# Learned estimates of DFT results for possibly hypothetical materials (not calculations)

- Cd1 Cu2 Ge1 Se3 Te1 (Cm, no. 8), lanthanum at the cadmium position (La_Cd): ML-r²SCAN+rVV10 with HSE06 band edges (remark: further charges may be stable) transition level above valence band (+1/0) 0.77 eV
- Bi1 Ni1 Tb1 (F-43m, no. 216), terbium self-interstitial (Tb_i): ML-HSE06 (remark: further charges may be stable; 4f levels left out) transition level above valence band (+1/0) 0.25 eV
- Ge2 O6 Si1 (C2/c, no. 15), germanium on the silicon site (Ge_Si): ML-DD-RSH-CAM (remark: further charges may be stable) transition level above valence band (+1/0) 2.40 eV
- Ga1 Lu5 S9 (P-1, no. 2), zirconium at the lutetium position (Zr_Lu): ML-DD-RSH-CAM (remark: further charges may be stable) transition level above valence band (+1/0) 2.63 eV
- Cd1 O5 Zn4 (I-4m2, no. 119), zirconium at the oxygen position (Zr_O): ML-r²SCAN with HSE06 band edges (remark: further charges may be stable) transition level above valence band (+1/0) 1.75 eV
- Ga1 La1 O3 (Pnma, no. 62), copper at the gallium position (Cu_Ga): ML-HSE06 (remark: further charges may be stable) transition level above valence band (+1/0) 0.33 eV
- As1 Na1 O8 P2 (C2/m, no. 12), oxygen-site vacancy (V_O): ML-HSE06 (remark: further charges may be stable) transition level above valence band (+1/0) 1.97 eV
- Ag2 Ge1 O3 (P212121, no. 19), aluminum at the germanium position (Al_Ge): ML-HSE06 (remark: further charges may be stable) transition level above valence band (+1/0) 0.08 eV
- CaIn2O4 (P4/nmm), O vacancy: ML-HSE06 (remark: further charges may be stable) transition level above valence band (+1/0) 2.62 eV
- Ag2 Ba1 S4 Sn1 (I222, no. 23), sulfur on the barium site (S_Ba): ML-HSE06 (remark: further charges may be stable) transition level above valence band (+1/0) 0.01 eV
- strontium vanadate fluorapatite (Sr5V3O12F), molybdenum at the vanadium position (Mo_V): ML-HSE06 (remark: further charges may be stable) transition level above valence band (+1/0) 4.42 eV
- Ag2 Al1 O4 Sc1 (P-3m1, no. 164), strontium at the silver position (Sr_Ag): ML-r²SCAN with HSE06 band edges (remark: further charges may be stable) transition level above valence band (+1/0) 2.75 eV
- Al2O3 (C2/m), Ti on Al's site: ML-DD-RSH-CAM (remark: further charges may be stable) transition level above valence band (+1/0) 4.25 eV
- As3 Ga4 P1 (P-43m, no. 215), phosphorus self-interstitial (P_i): ML-HSE06 (remark: further charges may be stable) transition level above valence band (+1/0) 0.65 eV
- Nb2 O5 (C2/m, no. 12), ruthenium at the niobium position (Ru_Nb): ML-HSE06 (remark: further charges may be stable) transition level above valence band (+1/0) 1.03 eV
- Ca2 Mg1 P2 (P-3m1, no. 164), magnesium self-interstitial (Mg_i): ML-HSE06 (remark: further charges may be stable) transition level above valence band (+1/0) 1.90 eV
- InAlN2 (I-42d), Sm on In's site: ML-r²SCAN with HSE06 band edges (remark: further charges may be stable; 4f levels left out) transition level above valence band (+1/0) 0.15 eV
- β-NaFeO2-type CdGeN2, praseodymium at the cadmium position (Pr_Cd): ML-r²SCAN with HSE06 band edges (remark: further charges may be stable; 4f levels left out) transition level above valence band (+1/0) 2.21 eV
- Mo1 Pd1 S4 (Cmm2, no. 35), hydrogen interstitial (H_i): ML-DD-RSH-CAM (remark: further charges may be stable) transition level above valence band (+1/0) 0.75 eV
- Ga1 Rb1 Se2 (C2/c, no. 15), selenium-site vacancy (V_Se): ML-DD-RSH-CAM (remark: further charges may be stable) transition level above valence band (+1/0) 1.76 eV
- Fe1 Ni7 O8 (I4/mmm, no. 139), oxygen self-interstitial (O_i): ML-HSE06 (remark: further charges may be stable) transition level above valence band (+1/0) 0.25 eV
- Cd2OSe (I-42d), Dy on Cd's site: ML-r²SCAN with HSE06 band edges (remark: further charges may be stable; 4f levels left out) transition level above valence band (+1/0) 0.82 eV
- Zr3SiO8 (I-42m), Ta on Zr's site: ML-r²SCAN with HSE06 band edges (remark: further charges may be stable) transition level above valence band (+1/0) 4.50 eV
- Au2 Ca1 O4 (I41/a, no. 88), lithium at the calcium position (Li_Ca): ML-DD-RSH-CAM (remark: further charges may be stable) transition level above valence band (+1/0) 0.42 eV
- Al1 Ga2 Sb3 (I-4m2, no. 119), antimony on the aluminum site (Sb_Al): ML-r²SCAN+rVV10 with HSE06 band edges (remark: further charges may be stable) transition level above valence band (+1/0) 0.80 eV
- Dy1 Lu1 O8 P1 V1 (P-1, no. 2), nitrogen at the oxygen position (N_O): ML-HSE06 (remark: further charges may be stable; 4f levels left out) transition level above valence band (+1/0) 1.63 eV
- Ba1 La2 S5 Zn1 (I4/mcm, no. 140), yttrium at the barium position (Y_Ba): ML-r²SCAN with HSE06 band edges (remark: further charges may be stable) transition level above valence band (+1/0) 2.30 eV
- Br1 Se1 Tb1 (P4/nmm, no. 129), selenium-site vacancy (V_Se): ML-HSE06 (remark: further charges may be stable; 4f levels left out) transition level above valence band (+1/0) 2.09 eV
- Cd1 Hg1 S2 (Pna21, no. 33), iodine at the sulfur position (I_S): ML-HSE06 (remark: further charges may be stable) transition level above valence band (+1/0) 1.34 eV
- Sc2SnSe5 (P2/c), Hf on Sc's site: ML-r²SCAN with HSE06 band edges (remark: further charges may be stable) transition level above valence band (+1/0) 0.84 eV
- As1 In2 P1 (R3m, no. 160), sulfur at the phosphorus position (S_P): ML-r²SCAN+rVV10 with HSE06 band edges (remark: further charges may be stable) transition level above valence band (+1/0) 0.83 eV
- Ge1 In1 Li1 Te4 (P-1, no. 2), tin at the indium position (Sn_In): ML-r²SCAN+rVV10 with HSE06 band edges (remark: further charges may be stable) transition level above valence band (+1/0) 0.93 eV